A fitted model's guesses for possibly hypothetical materials

According to ML-r2SCAN+rVV10, the (121) facet of GaLuO₃ in Pnma, #62 has an ionization potential of 6.68 eV. At the ML-r2SCAN+rVV10 level, Ba2MnZnTe3Se7 in P2/c shows a mean electron mass of 0.47 electron masses. According to ML-DFT-r2SCAN, amorphous SiO2/HfO2 with an oxide layer of 75% Ge and 25% Pa (remark: a learned potential made the glass; this method failed a lab check; the HfO2 is largely crystalline) has a threshold shift of -0.129 V. At the ML-DFT-r2SCAN level, the (112) facet of CuAlAs₂ in P4/nmm, #129 shows a work function of 4.82 eV. According to ML-r2SCAN, quasi-harmonic to first order, YCo in P3m1, #156 has a mean linear thermal expansion at 300 K by r2SCAN of 10.2 10⁻⁶/K. At the ML model of the study of adsorption in HSE06+D4 (starting from r2SCAN's structures) level, the (105) facet of Cu₂PdCa₂ in Immm, #71 shows an adsorption energy of H by HSE06+D4 of -0.57 eV. According to ML-r2SCAN+rVV10 with HSE06 band edges, TiS₂(0001) [P3̄m1] on CaSO₄(100) [Cmcm] has a valence offset (film less substrate) of 2.46 eV. According to ML-r2SCAN+rVV10, the (021) surface of LiAlSiS4 in C2221 has a surface energy of 0.52 J/m².